Calculated results with some random noise added

Task: estimate the approximate HSE06 result for the first-neighbour pair formed by an interstitial N atom and the C interstitial in 4H-SiC in P63mc (remark: N_i can rearrange into a lower defect).
Answer: association energy for C_i(0) + N_i(-1) → C_i–N_i(-1) 2.61 eV

Task: estimate the approximate HSE06 result for a complex of a vacant oxygen site and a H_i interstitial in A-type La2O3.
Answer: binding energy (positive if they attract) (v_O(+2) + H_i(+1) → v_O–H_i(+3)) -0.23 eV

Q: What does approximate HSE06 give for a complex of the Si_Hf substitutional defect and N on the O sublattice at nearest-neighbour separation in monoclinic HfO2?
A: The E_B (neutral) is 0.79 eV.

Q: What does approximate HSE06 give for lanthanum replacing a zirconium atom paired with tantalum substituting for zirconium in monoclinic ZrO2 in P21/c?
A: The binding energy (positive if they attract) (La_Zr(-1) + Ta_Zr(0) → La_Zr–Ta_Zr(-1)) is -0.09 eV.

Q: What does approximate HSE06 give for a vacancy on the Te sublattice next to the Te vacancy in sphalerite ZnTe (remark: v_Te–v_Te can rearrange into a lower defect; v_Te can rearrange into a lower defect)?
A: The binding energy with the Fermi level at the conduction band's bottom is 0.47 eV.

Task: estimate the approximate HSE06 result for a complex of N on the O site and Y on the Hf site in Hf0.5Zr0.5O2 in hafnia's polar orthorhombic form, with Hf and Zr in alternate (001) planes.
Answer: binding energy (positive if they attract) (N_O(+4) + Y_Hf(-1) → N_O–Y_Hf(+3)) 1.23 eV

Q: What does approximate HSE06 give for the As vacancy as a nearest neighbour of C on the As sublattice in zinc-blende AlAs in F-43m?
A: The complex binding energy, C_As(-1) + v_As(+1) → C_As–v_As(0) is 0.72 eV.

Q: What does approximate HSE06 give for Se on the As sublattice and the Si-on-Ga substitution side by side in zinc-blende GaAs?
A: The equilibrium binding energy at mid-gap is -0.7 eV.

Task: estimate the approximate HSE06 result for zirconium in place of one aluminum atom beside a beryllium atom occupying an aluminum site in wurtzite AlN in P63mc.
Answer: fixed-charge binding energy (q = -1) 0.05 eV

Task: estimate the approximate HSE06 result for a complex of germanium substituting for silicon and an In_Si substitution in silicon (remark: Ge_Si–In_Si(0) may not be converged).
Answer: binding energy for all-neutral constituents 0.69 eV

Q: What does approximate HSE06 give for the nearest-neighbour configuration of one Sn atom in place of a host In atom and a vacancy left by a missing P atom in zinc-blende InP in F-43m?
A: The binding energy with the Fermi level at mid-gap is 0.26 eV.

Task: estimate the approximate HSE06 result for the first-neighbour pair formed by one In atom in place of a host Ga atom and Ti at a site normally held by Ga in β-Ga2O3.
Answer: pair binding energy (In_Ga(0) + Ti_Ga(0) → In_Ga–Ti_Ga(0)) -0.06 eV

Task: estimate the approximate HSE06 result for Ga on Ge's site next to interstitial Li in diamond-cubic Ge in Fd-3m.
Answer: charge-conserving binding energy for Ga_Ge(-1) + Li_i(+1) → Ga_Ge–Li_i(0) 0.27 eV

Task: estimate the approximate HSE06 result for the first-neighbour pair formed by the Na-on-Cu substitution and substitutional N on the O site in cuprite Cu2O.
Answer: association energy for N_O(-1) + Na_Cu(0) → N_O–Na_Cu(-1) -1.3 eV

Task: estimate the approximate HSE06 result for the V_Se-H_i pair in zinc-blende ZnSe in F-43m.
Answer: pair binding energy (v_Se(0) + H_i(-1) → v_Se–H_i(-1)) 1.88 eV

Q: What does approximate HSE06 give for substitutional B on the Ga sublattice paired with Ca replacing a Ga atom in wurtzite GaN?
A: The binding energy of the pair in charge state +1 is 1.01 eV.

Q: What does approximate HSE06 give for S on the C sublattice in the first coordination shell of As on the C sublattice in cubic diamond (C)?
A: The complex binding energy, As_C(+1) + S_C(+1) → As_C–S_C(+2) is -1.89 eV.

Task: estimate the approximate HSE06 result for a complex of Y occupying one Al site and C on the Al sublattice at nearest-neighbour separation in alpha-Al2O3 in R-3c.
Answer: binding energy for C_Al(0) + Y_Al(0) → C_Al–Y_Al(0) 0.95 eV

Q: What does approximate HSE06 give for C substituting for N next to O on the N sublattice in Si2N2O in Cmc21 (remark: C_N–O_N(0) has rearranged away from the named sites)?
A: The complex binding energy for total charge 0 is 1.51 eV.

Task: estimate the approximate HSE06 result for a single Si atom replacing Al in the first coordination shell of the V_Al defect in rhombohedral LaAlO3 in R-3c (remark: the host may rearrange around Si_Al–v_Al(+1)).
Answer: binding energy associated with Si_Al(+1) + v_Al(0) → Si_Al–v_Al(+1) 0.37 eV

Q: What does approximate HSE06 give for the Mg_Si-Mg_Si complex in alpha-quartz SiO2 in P3221 (remark: Mg_Si–Mg_Si can rearrange into a lower defect; the host may rearrange around Mg_Si(0))?
A: The neutral binding energy is 4.48 eV.

Task: estimate the approximate HSE06 result for Al occupying one B site as a nearest neighbour of a vacancy on the B sublattice in h-BN (remark: Al_B–v_B(-3) has rearranged away from the named sites; Al_B–v_B(-3) may not be converged; v_B(-3) may not be converged; v_B can rearrange into a lower defect).
Answer: binding energy (attraction positive) for Al_B(0) + v_B(-3) → Al_B–v_B(-3) 2.49 eV

Task: estimate the approximate HSE06 result for Ga replacing a Zn atom next to Hf in place of one In atom in InGaZnO4 in P2/m (an ordered alloy).
Answer: complex binding energy with E_F at the conduction band's bottom -0.33 eV

Task: estimate the approximate HSE06 result for the first-neighbour pair formed by Ga on the Mg sublattice and a vacancy on the Mg sublattice in rock-salt MgO.
Answer: binding energy associated with Ga_Mg(+1) + v_Mg(-1) → Ga_Mg–v_Mg(0) 0.53 eV

Task: estimate the approximate HSE06 result for the N_O-N_O complex in alpha-quartz GeO2 in P3121 (remark: the host may rearrange around N_O–N_O(+2)).
Answer: energy gain upon N_O(+1) + N_O(+1) → N_O–N_O(+2) 3.02 eV

Task: estimate the approximate HSE06 result for N on O's site next to Sb on Sn's site in rutile SnO2 in P42/mnm.
Answer: binding energy, neutral complex from neutral partners 1.41 eV

Task: estimate the approximate HSE06 result for the Mg_Sc-V_O complex in cubic Sc2O3.
Answer: binding energy for E_F pinned at mid-gap 0.88 eV

Q: What does approximate HSE06 give for one Mg atom in place of a host In atom as a nearest neighbour of substitutional Ti on the In site in bixbyite In2O3 in Ia-3 (remark: the host may rearrange around Mg_In–Ti_In(+2); the host may rearrange around Mg_In(+1))?
A: The binding energy evaluated at the host's own trapped hole's level is -0.08 eV.